Within ML-RPBE, TaVB3 (001) (Cmcm) is found to have an O adsorption energy (RPBE) of -1.65 eV.

Within ML-r2SCAN meta-GGA, Ba3ThZrBe13Pd12 (Im-3m) is found to have a predicted electronic band gap of 0.00 eV.

Within ML-r2SCAN meta-GGA, RuAl3 (I4/mmm) is found to have an elastic shear modulus of 81 GPa.

Within ML-r²SCAN with HSE06 band edges, a H_O center in lanthanum orthoniobate (I41/a) (remark: further charges may be stable) is found to have a charge-state transition level (0/+) referenced to the VBM of 4.21 eV.

A H_i center in Al2GeS4 (C2/m) (at the chemical potential limit most favorable to the defect) was studied in ML-r²SCAN with HSE06 band edges (remark: further charges may be stable), where its formation energy ΔE_f with the Fermi level at the center of the bandgap equals 1.45 eV.

Sc9Co2Sn17Pt3 (P42/mnm) was studied in ML-r2SCAN meta-GGA, where its predicted electronic band gap equals 0.00 eV.

Within an ML model of the study of a defect (r²SCAN, against HSE06's band edges, with one trapped carrier's self-interaction removed), a Na_Sr center in Sr2PtHfO6 (P21/c) (remark: further charges may be stable) is found to have an E_form (mid-gap Fermi level, growth conditions favoring the defect) of 0.15 eV.

Within ML-r²SCAN+rVV10, glassy HfO2-BaO-Al2O3 (46.4 mol% BaO and 3.1 mol% Al2O3, balance HfO2) (remark: a learned potential made the glass) is found to have a Young's modulus E of 69 GPa.

Na4OsTcO6 (C2) was studied in ML-r2SCAN meta-GGA, where its average electron effective mass equals 10.9 m_0.

Within ML-r2SCAN meta-GGA, Ni3Re2Cu (110) (P4/mmm) is found to have a r²SCAN ΔE_ads(O) of -1.04 eV.

ScZn6Pd5 (I4mm) was studied in ML-r2SCAN meta-GGA, where its E_form equals -0.55 eV per atom.

MnSn8Ru3Se21 (C2) was studied in ML-r²SCAN+rVV10 (remark: without LO-TO splitting), where its top zone-centre optical mode equals 251 cm-1.

Within ML-r2SCAN meta-GGA, NiInS2 (Cc) is found to have an elastic shear modulus of 22.5 GPa.

YxBi1−xScO3 (x = 0.5)/LaAlxY1−xO3 (x = 0.75), strained to SrTiO3 (001) was studied in an ML model of a dielectric-dependent hybrid+SOC (remark: this method failed a lab check), where its conduction band offset of LaAl0.75Y0.25O3 with respect to Y0.5Bi0.5ScO3 equals 1.12 eV.

SrIn2GeO6 (P21/c) was studied in ML-r2SCAN meta-GGA, where its average electron effective mass equals 0.30 m_0.

Within ML-r²SCAN with HSE06 band edges, a Cs_Ba center in BaAl4S7 (Pmn21) (remark: further charges may be stable) is found to have an acceptor ionization energy (−/0) of 0.96 eV.

Within ML-HSE06 hybrid DFT, a V_P center in Ca2SnSiP4 (I-4) (remark: further charges may be stable) is found to have an acceptor ionization energy (−/0) of 1.38 eV.

LiTl3Ce2S6 (C2/m) was studied in ML-r²SCAN+rVV10, where its bulk modulus B_0 equals 41.1 GPa.

glassy La2O3-Ta2O5 (26 mol% Ta2O5, balance La2O3) was studied in ML-r²SCAN+rVV10 (remark: a learned potential made the glass), where its mass per unit volume equals 6.85 g/cm^3.

Within ML-r2SCAN meta-GGA, glassy HfO2-Y2O3-ZrO2-Al2O3 (11.6 mol% Y2O3, 11.6 mol% ZrO2 and 4.7 mol% Al2O3, balance HfO2) (remark: a learned potential made the glass) is found to have a static relative permittivity of 19.0.

Within ML-r²SCAN+U, BaMg4O8 (C2) is found to have a predicted electronic band gap of 3.44 eV.

I4/mmm Ba2ZrS4(001) on Fm-3m Tl2PtCl6(100) was studied in ML-r²SCAN+rVV10 (remark: this method failed a lab check), where its work of separation per unit area equals 0.30 J/m².

Within ML-r2SCAN meta-GGA, amorphous Al58La32Si7Ti3 oxide (remark: a learned potential made the glass) is found to have an energy of formation of -3.34 eV per atom.

Within ML-r2SCAN meta-GGA, a dilute Sc solute in Ta (Im-3m) is found to have a solution enthalpy referenced to the pure solute element of 0.85 eV.

Within ML-r2SCAN meta-GGA, Cs3SiO3(NH2) (P-1) is found to have a clamped-ion dielectric permittivity ε(∞) of 2.79.

Within ML-RPBE, Sr3Si3Pd7Pt (130) (Cmcm) is found to have a N adsorption energy (RPBE) of 0.25 eV.

the zinc oxide (0001)–Au5Sn interface was studied in ML-r2SCAN meta-GGA, where its areal energy density of the interface equals 0.51 J/m².

Within ML-r2SCAN meta-GGA, the (11-1) surface of SrPt2As2 (P21/c) is found to have a WF of 4.01 eV.

Within ML-r²SCAN+U+rVV10, K3CeBr6 (P21/c) is found to have an effective mass (holes) of 45 m_0.

Pt2InSbSe2 (R-3m) was studied in ML-r²SCAN+rVV10, where its elastic shear modulus equals 38.6 GPa.

Within ML-r²SCAN+rVV10, glassy SiO2-Al2O3-ZrO2 (29.1 mol% ZrO2 and 16.3 mol% Al2O3, balance SiO2) (remark: a learned potential made the glass) is found to have a formation energy E_f of -3.17 eV per atom.

the nickel (111)/ML α-In2Se3 (tetrahedral indium down) junction was studied in ML-r²SCAN+rVV10 with HSE06 band edges (remark: this method failed a lab check), where its barrier height Φ_Bn equals 0.25 eV.